Neural-network predictions for real and hypothetical materials

a-SiCN:H (10 at.% Si, 71 at.% C, 6 at.% N and 13 at.% H, mass density 2.221 g cm⁻³) was studied in ML-r²SCAN+rVV10 (remark: a learned potential made the glass), where its Young's modulus equals 197 GPa.